At the ML-HSE06 level, C14H12N2O2 in #14 shows a predicted VBM–CBM gap of 3.39 eV.

According to ML-r2SCAN, a neutral boron vacancy in Nb4TaB4 in #8 (boron-rich environment) has a formation energy of 2.90 eV.

According to ML-r2SCAN, Ga2Bi2Te12IrPt in #86 has a formation energy of -0.23 eV/atom.

According to ML-HSE06, KHg(NO3)Br2 in P63/mmc has a predicted VBM–CBM gap of 4.29 eV.

At the ML-r2SCAN+rVV10 level, a neutral Ge vacancy in Sb2Se2Ge in R-3m (Ge-rich) shows a formation energy of 0.30 eV.

At the ML-r2SCAN level, the (1 0 1) Sr3KCsO4 surface in #1 shows an ionization potential of 2.37 eV.

According to ML-HSE06, NiCaGe2O6 in #15 has a predicted VBM–CBM gap of 4.31 eV.

According to ML-r2SCAN+rVV10 with HSE06 band edges, phosphorus replacing selenium in Ge2SeO in #11 (remark: further charges may be stable) has a (0/1-) CTL above the VBM of 0.22 eV.

According to ML-r2SCAN+rVV10, amorphous SnO2-HfO2 (34 mol% HfO2, balance SnO2) (remark: a learned potential made the glass) has a gravimetric density of 7.51 g/cc.

According to ML-r2SCAN, crystalline W3MoN4 on amorphous HfO2 (remark: a learned potential made the glass) has an unrelaxed work of separation of 1.74 J/m2.

At the ML-r2SCAN with hybrid band edges level, the InGaAs2–B0.6Y0.4O1.5 interface (remark: a learned potential made the glass; this method failed a lab check) shows a conduction band offset (barrier for electrons) of 3.78 eV.

According to ML-r2SCAN+rVV10, the (1 0 0) ordered Mg0.75Cd0.25Te surface in #215 has an ionization potential of 5.99 eV.